Estimated by a model fitted to DFT

Pm3̄m NbIr₃(100)/P4/nmm TmOI(001); ML-predicted r2SCAN+rVV10 (remark: this method failed a lab check: work of separation); work of separation (WoS): 1.1 J m-2
Fm3̄m CaF₂(110)/Fddd Sc₂Se₃(001); ML-predicted r2SCAN+rVV10; work of separation (WoS): 0.8 J m-2
Fm-3m HfN(100) on P-3m1 Mg3Sb2(0001); ML-predicted r2SCAN+rVV10 (remark: this method failed a lab check: work of separation); work of separation (WoS): 1.3 J m-2
P2₁3 PtAl(110)/Pm3̄m PrHg(110); ML-predicted r2SCAN+rVV10; work of separation (WoS): 2.7 J m-2